{"formula": "Sc4CsP3", "sg": "P63/mmc", "xc": "ML-r²SCAN", "unscreened plasma frequency [eV]": 2.28}
{"formula": "Rh6Cu5Si", "sg": "Cmmm, no. 65", "xc": "ML-r²SCAN", "unscreened plasma frequency [eV]": 4.82}
{"formula": "Sr4MgCuSi6Ag8", "sg": "Cmmm, no. 65", "xc": "ML-r²SCAN", "unscreened plasma frequency [eV]": 4.54}
{"formula": "Ta3Mo13", "sg": "Amm2, no. 38", "xc": "ML-r²SCAN", "unscreened plasma frequency [eV]": 6.99}